crystal, space group, case, theory, remark, result
Na2PtO3, "Fddd, #70", -, ML-DFT-r2SCAN, without LO-TO splitting, maximum zone-center phonon frequency (no LO-TO splitting) 576 1/cm
Al3CuO6, "P-1, #2", -, ML-DFT-r2SCAN, without LO-TO splitting, maximum zone-center phonon frequency (no LO-TO splitting) 818 1/cm
Rb2TlYbCl6, "Fm-3m, #225", -, ML-r²SCAN+rVV10, -, average electron effective mass 13.3 m₀
Ba4AlSe5, "P-1, #2", -, ML-r²SCAN+rVV10, -, formation energy from the elements -2.05 eV/atom
MnLi4Ge, P3m1, (11-20) surface, ML-DFT-r2SCAN, -, electron work function 3.25 eV
SiIr electrode on amorphous HfO2, -, -, ML-DFT-r2SCAN, a learned potential made the glass, unrelaxed Wad 2.07 J/m2
RbCu3Sn2I3Cl5, "P1, #1", -, ML-r²SCAN+rVV10, -, average electron effective mass 0.74 m₀
Bi29.5Sn5.7Ta2.6O62.2 glass, -, -, ML-r²SCAN with HSE06's shift, a learned potential made the glass; this method failed a lab check, estimated E_Tauc 3.18 eV
amorphous Si54La40B6 oxynitride with 47% N, -, -, ML-r²SCAN+rVV10, a learned potential made the glass, Young's modulus 98 GPa
Rh2Al5, "R-3m, #166", -, ML-DFT-r2SCAN, -, G-modulus 71 GPa
Bi2O2Se(103) on a Bi4Ge3O12(110) substrate, -, -, ML-r²SCAN+rVV10 with HSE06 band edges, -, valence band offset of the film with respect to the substrate 1.58 eV
AlAs1−xSbx (x = 0.9375)/Al0.375Ga0.625As0.0625Sb0.9375 heterojunction on a (001) InAs substrate, -, -, ML-HSE06 + spin-orbit coupling, this method failed a lab check, conduction band offset of the second layer with respect to the first layer -0.12 eV
a-SiO2/a-HfO2 (oxide layer: 50% Rb + 50% Y), -, -, ML-DFT-r2SCAN, a learned potential made the glass; this method failed a lab check; the HfO2 is largely crystalline, ΔVth -1.264 V
Co(0001)/monoclinic tungsten trioxide-structured WO3(−101) stack, -, -, ML-r²SCAN+rVV10 with HSE06 band edges, -, n-type barrier height -0.01 eV
SrLaMgTaO6, "F-43m, #216", substitutional Al impurity at the Mg site (Al_Mg), "an ML model of the study of a defect (r²SCAN, against HSE06's band edges)", further charges may be stable, E_f(defect) at EF = (EV + EC)/2 for the most favorable chemical potentials -1.30 eV
C10H9NiNO8, "P-1, #2", -, ML-r²SCAN+rVV10, -, average electron effective mass 5.0 m₀